Values estimated by a neural network for materials that may not exist

With ML-r²SCAN with HSE06 band edges, we obtain for the V$_\text{Ge}$ defect in Ba$_{7}$Ge$_{2}$P$_{2}$Pd [P4$_{3}$2$_{1}$2, No. 96] (remark: further charges may be stable) a (1+/0) charge transition level above the VBM of 0.76 eV.
Calculations on the junction between strontium hafnate and Sr$_{x}$Ca$_{1-x}$ZrO$_{3}$ (x = 0.5) grown on Ba$_{0.5}$Sr$_{0.5}$Zr$_{0.25}$Hf$_{0.75}$O$_{3}$(001) with an ML model of a dielectric-dependent hybrid + SOC (remark: this method failed a lab check) yield a hole barrier from SrHfO$_{3}$ into Sr$_{0.5}$Ca$_{0.5}$ZrO$_{3}$ of 0.00 eV.
With ML-r2SCAN, we obtain for Ni6IrGa6Si2 [P-6m2] an estimated band gap of 0.00 eV.
Calculations on Li$_{4}$Al$_{3}$Si$_{3}$Nb$_{5}$Se$_{25}$ [P1, No. 1] with ML-r2SCAN yield a static relative permittivity of 11.3.